Estimates from a network trained on simulations for known or invented materials (not first-principles results):

[ML-RPBE] ZrIrAl (Amm2), (100) slab: hydrogen adsorption energy calculated with the RPBE functional = -0.52 eV
[ML-r2SCAN+rVV10] non-crystalline BAlLaOx (B:Al:La = 45:29:26) (remark: a learned potential made the glass): mass density = 3.87 g/cm^3
[ML-r2SCAN+rVV10 with HSE06 band edges] titanium disulfide (TiS2) (P-3m1), Cr incorporated on the Ti sublattice (CrTi), defect formation energy minimized over growth conditions (remark: further charges may be stable): defect formation energy at mid-gap = 0.14 eV
[ML-DFT (r2SCAN)] ScAuIn2 (Cmcm): predicted E_gap = 0.00 eV
[an ML model of a dielectric-dependent hybrid+SOC] interface of PbTiO3 with Ba0.5Sr0.5Sn0.25Ti0.75O3, strained to BaZr0.75Sn0.25O3 (001) (remark: this method failed a lab check): conduction band offset of Ba0.5Sr0.5Sn0.25Ti0.75O3 with respect to PbTiO3 = 0.14 eV
[ML-r2SCAN+rVV10 with HSE06 band edges] Al(111) contact to ML MoTe2 (remark: this method failed a lab check): ΦBn = 0.45 eV
[ML-r2SCAN+rVV10] non-crystalline Te0.78Se0.12Ge0.1 (remark: a learned potential made the glass): mass density = 5.44 g/cm^3
[ML-r2SCAN+rVV10 with HSE06 band edges] monolayer HfSe2 on IrTe2 (remark: this method failed a lab check): ΦBn = 0.30 eV
[ML-DFT (r2SCAN)] Cs3B6H12Te4Br (P63mc): hole effective mass = 7.2 m0
[an ML model of an optimally tuned hybrid with spin-orbit coupling] V7Cu2SeCl9 (Amm2): predicted E_gap = 2.76 eV
[ML-DFT (r2SCAN)] Ca4AsPF2 (P63mc): predicted E_gap = 1.72 eV
[ML-r2SCAN+rVV10] non-crystalline silicon strontium oxynitride (Si0.92Sr0.08O1.349N0.381) (remark: a learned potential made the glass): formation energy = -2.51 eV/atom
[ML-r2SCAN+rVV10] Cu2CdI3Br (Cm), (110) slab: specific surface energy = 0.25 J m-2
[ML-DFT (r2SCAN)] amorphous Si94Sc6 oxide (remark: a learned potential made the glass): zero-frequency dielectric constant = 4.12
[ML-r2SCAN+rVV10 and HSE06] C5H4ZnN2O5 (P21): ε(0) = 4.43
[ML-hybrid DFT (HSE06)] BaAg2SiTe3S (Cm): high-frequency dielectric constant = 7.09
[ML-r2SCAN+rVV10] non-crystalline Se0.62Ge0.18Si0.11As0.09 (remark: a learned potential made the glass): modulus of elasticity = 15.5 GPa
[ML-hybrid DFT (HSE06)] H7C9N7O7 (P1): predicted E_gap = 3.06 eV
[an ML model of a dielectric-dependent hybrid+SOC] interface of NaTaxSb1−xO3 (x = 0.25) with PbTiO3, strained to KTaO3 (001) (remark: this method failed a lab check): conduction band offset of PbTiO3 with respect to NaTa0.25Sb0.75O3 = 0.35 eV
[ML-r2SCAN+rVV10 with HSE06 band edges] film of hexagonal WC(10-10) on monoclinic Cu2GeSe3(010) (remark: this method failed a lab check): ΦBn = -0.12 eV
[ML-DFT (r2SCAN)] Cs3LuSb2O6 (P-3m1): hole effective mass = 1.19 m0
[ML-DFT-PBEsol] Ni4Zn3Sn (C2/m), (20-1) slab: specific surface energy = 1.50 J m-2
[an ML model of a learned potential] non-crystalline Se47Ge24Ga17Sb12: mass density = 4.92 g/cm^3
[ML-r2SCAN+rVV10 with HSE06 band edges] Pa-3 SrN2O6(100) on Fm-3m Xe(100): valence band offset of SrN2O6 with respect to Xe = -1.59 eV
[ML-r2SCAN+rVV10 with HSE06 band edges] TiTe2 contact to ML WSi2N4 (remark: this method failed a lab check): ΦBn = 2.00 eV
[ML-r2SCAN+rVV10 with HSE06 band edges] P-4m2 HgCdTe2(100) [zincblende (110)] on I-42m Cu2CdSnTe4(101): valence band offset of HgCdTe2 with respect to Cu2CdSnTe4 = -0.17 eV
[ML-DFT (r2SCAN)] Mg2Er on diamond(110): interface energy E_int = 3.10 J m-2
[ML-r2SCAN+rVV10] non-crystalline Te0.75Sb0.14Sr0.11 (remark: a learned potential made the glass): formation energy = -0.17 eV/atom
[ML-DFT (r2SCAN)] Y2Nb2Be3 (C2/m), (11-2) surface: specific surface energy = 1.57 J m-2
[ML-r2SCAN+rVV10] Rb2EuI4 (Pbam): hole effective mass = 43 m0
[ML-DFT (r2SCAN)] Ca2TaN3 (C2/c), (110) slab, from the bulk band edges: valence band maximum below the vacuum level = 2.80 eV
[ML-r2SCAN+rVV10 with HSE06 band edges] Cd(0001) on YTaO4(010) (M′-fergusonite structure): ΦBn = 0.96 eV